| Formula | Space group | Method | Bulk modulus [GPa] |
|---|---|---|---|
| ordered Na₀.₅Cs₁.₅SeO₃ | No. 2 | ML-r²SCAN+rVV10 | 27.1 |
| Y-Sc-Ni-Pt compound YScNiPt | No. 99 | ML-r2SCAN meta-GGA | 114 |
| ordered Sr₃Cu₄Ni₂Sb₄.₅P₁.₅ | No. 160 | ML-r2SCAN meta-GGA | 72 |
| vanadium tungsten silicide (VWSi₂) | No. 10 | ML-r2SCAN meta-GGA | 215 |